Calculated results with some random noise added

approximate HSE06 run on HfO2 (space group Pca21), C on O's site next to Sr on Hf's site (remark: C_O–Sr_Hf(+4) has rearranged away from the named sites; C_O–Sr_Hf(+4) may not be converged) finished: Ec − ε(+4/+1) = 3.15 eV